Estimates, from a fitted model

For each compound: ML-estimated c-axis length [Å]; ML-estimated highest phonon frequency [cm⁻¹]; ML-estimated formation energy [eV atom⁻¹]
Mo4Pt0.14B0.1Si0.9Mn2 (I4/mcm, no. 140) 6.03 440 -0.23
TaFe1.78V0.22 (P6_3/mmc, no. 194) 10.10 380 -0.16
N4Tl2Bi7 (R-3m, no. 166) 20.03 390 0.21
HfLiAsP (P6_3mc, no. 186) 9.75 420 -0.98
Sn1.555Ba4.665Mg0.73Te2.05 (P-62m, no. 189) 11.62 190 -1.23
Tb0.75Sm0.25Ru3Ge2 (P6_3/m, no. 176) 5.30 310 -0.55
VMgBi0.84Ce0.16PbO6 (P4mm, no. 99) 6.77 900 -2.15
In3Fe5F19 (I4cm, no. 108) 7.83 590 -2.57
Eu0.98Ba0.02Mn2As2 (P-3m1, no. 164) 7.48 230 -0.84
La0.97Ce0.03Sc1.13Ge0.88 (I4_1md, no. 109) 13.46 230 -0.72
Rb4PtBr6 (R-3c, no. 167) 12.43 200 -1.54
BaFPbPSe3 (P4/nmm) 11.60 460 -1.38
Nd3Ni13S2 (P6/mmm, no. 191) 8.59 340 -0.48
Sc5Ru2B6 (R-3m) 9.42 700 -0.82
V1.1Se0.3Te1.7 (P-3m1, no. 164) 9.77 280 -0.48
CaNaSeF (P4/nmm) 10.77 310 -2.64